Calculated results with some random noise added

Within approximate HSE06, one Al atom in place of a host Ti atom and the O vacancy side by side in rutile TiO2 (remark: sensitive to the host's soft mode) is found to have a binding energy of the +2 complex of -0.03 eV.

K atom at an interstitial site in charge state +1 in SiGe, ordered as zinc blende (the real alloy is random) was studied in approximate HSE06, where its migration energy (in all three dimensions) equals 1.31 eV.

Within approximate HSE06, a complex of a C_N substitution and the N vacancy in wurtzite AlN (remark: C_N(+5) may not be converged) is found to have a Fermi-level-dependent binding energy at the valence band's top of -1.32 eV.

Within approximate HSE06, the nearest-neighbour configuration of the C interstitial and substitutional Ge on the C site in diamond is found to have a charge-neutral pair binding energy of 1.5 eV.